Formula	Symmetry	Case	Method	Remark	Result
YRhC	P4/mmm	(210) surface	ML-r2SCAN	-	surface energy per unit area 1.68 J m-2
largely disordered Ir3La/amorphous Al2O3	-	-	ML-r2SCAN	a learned potential made the glass	unrelaxed interfacial separation energy per unit area 2.79 J m-2
crystalline ReMo/amorphous Al2O3, interfacial oxygen 2 nm⁻²	-	-	ML-r2SCAN	a learned potential made the glass	unrelaxed interfacial separation energy per unit area 2.09 J m-2
orthorhombic VB (010)/tetragonal AgGaS2 (101) interface	-	-	ML-r2SCAN+rVV10 with HSE06 band edges	this method failed a lab check	n-type Schottky barrier height 0.74 eV
Nb6Cr5Mn	Immm	-	ML-r2SCAN	-	predicted electronic band gap 0.00 eV
HgMg2Te3	Cc	Te-on-Hg antisite defect	ML-r2SCAN+rVV10 with HSE06 band edges	further charges may be stable	trap level Et − Ev (+1/0) 0.62 eV
As2S3	P-1	substitutional Si impurity at the As site	an ML model of the study of a defect (r2SCAN+rVV10, against HSE06's band edges)	further charges may be stable	E_f(defect) at EF = (EV + EC)/2 for the most favorable chemical potentials 1.72 eV
Mn2CaSn2Sb4	C2/m	-	ML-r2SCAN+rVV10	-	plasma energy 3.17 eV
a-Se0.85As0.07Si0.05Sb0.03	-	-	ML-r2SCAN+rVV10	a learned potential made the glass	per-atom formation energy -0.01 eV per atom
SnRhCe	P-62m	(10-10) surface plane	ML-r2SCAN	-	surface energy per unit area 1.24 J m-2
LaCeAl2O6	R32	(02-21) surface, from the bulk band edges	ML-r2SCAN+U	-	ionization potential 4.41 eV
SnZn8Ge7As16	I-42d	As-on-Zn antisite defect	ML-r2SCAN with HSE06 band edges	further charges may be stable	trap level Et − Ev (+1/0) 0.81 eV
Ba2Pd8P	Amm2	-	ML-r2SCAN	-	predicted electronic band gap 0.00 eV
Lu3ScN4	P63/mmc	neutral N vacancy, N-rich	ML-r2SCAN	-	defect formation energy 3.32 eV
SnAl2ZnAs4	Imm2	(015) surface plane	ML-r2SCAN	-	O adsorption energy (r2SCAN) -0.14 eV
GaBiGe10O24	Cmm2	-	ML-HSE06	-	predicted electronic band gap 2.02 eV
AuPd2Y6	P4_2/mnm	-	ML-r2SCAN	-	predicted electronic band gap 0.00 eV
Bi6SnMg2Ca4Cs2	P4	-	ML-r2SCAN	-	ion-clamped dielectric constant 10.8
rhombohedral BaGeF6 (01-12) on top of TiSi2-type RuAl2 (001)	-	-	ML-r2SCAN+rVV10	this method failed a lab check	work per unit area to separate the interface into two free surfaces 0.59 J m-2
amorphous Sn62B30Hf8	-	-	ML-r2SCAN	a learned potential made the glass	density (d) 6.92 g/cc
amorphous Tm0.7Si0.3O1.65/1L MoTe2 heterojunction	-	-	ML-r2SCAN with hybrid band edges	a learned potential made the glass; this method failed a lab check; 4f levels left out	conduction band offset (CBO, Tm0.7Si0.3O1.65 minus MoTe2) 2.48 eV
cubic BaTe (100)/cubic GaAs (110)	-	-	ML-r2SCAN+rVV10 with HSE06 band edges	-	valence band offset Ev(BaTe) − Ev(GaAs) -0.31 eV
Zr2SrSe4	Cmcm	-	ML-r2SCAN+rVV10	-	E_form -1.77 eV per atom
WO2	Fm-3m	O vacancy, optimal growth conditions for forming the defect	ML-r2SCAN with HSE06 band edges	further charges may be stable	ΔHf (EF = E_VBM + Eg/2) 1.88 eV